Estimates, from a fitted model

For each compound: ML-estimated bandgap [eV]; ML-estimated point of fusion [K]; ML-estimated Debye temperature [K]; ML-estimated elastic modulus E [gigapascals]
Ti0.98Ta0.02O2: 3.25, 2077, 732, 261
K3Sb2AsSe11: 1.64, 703, 160, 22.2
Ga2I0.15Ge0.85Te3: 1.13, 982, 198, 44.1
KP2S10Yb3: 2.10, 1300, 245, 50
Na2H2SeO5: 5.07, 661, 336, 37.3
Pbam Rb3Ta5O14: 3.87, 1829, 362, 165
LiBiSe2: 0.21, 1120, 204, 52
Li2AlCoS4: 2.39, 1366, 357, 53
Ba2ZrCl8: 4.95, 989, 204, 32.1
Sr2CaO2S2As2: 2.13, 1373, 259, 65
CsNa5Te3: 2.53, 1113, 176, 23.8
AgBS2: 3.36, 1023, 275, 62
Zn1.68Ca0.32SbN3: 1.89, 1454, 439, 151
CoP2H6O7: 4.37, 620, 422, 50
C(GaS2)2: 3.21, 925, 253, 37.7
IrBr0.9Cl2.1: 1.98, 691, 157, 33.0